Machine-learning estimates, not calculations

ZnO, complex of Cr at an interstitial site and H at an interstitial site; ML-estimated HSE06 hybrid DFT; pairing energy ((Cr(i)-H(i))^+3 formed from Cr(i)^+2 + H(i)^+1, > 0 is attractive) -0.75 eV
Ge, complex of a substitutional C impurity and a substitutional Sb impurity; estimated HSE06 hybrid DFT; pairing energy ((C(Ge)-Sb(Ge))^+1 formed from C(Ge)^0 + Sb(Ge)^+1, > 0 is attractive) -0.05 eV